| Compound | Symmetry | Functional | Electronic dielectric constant |
|---|---|---|---|
| Y(CO3)F | P-62m, #189 | ML-HSE | 2.9 |